Surrogate-model predictions

tetragonal yttrium disilicide (001)/CsCl-type NdHg(111) junction by ML-estimated r²SCAN+rVV10 => ideal work of separation (W_sep) 2.08 J/m²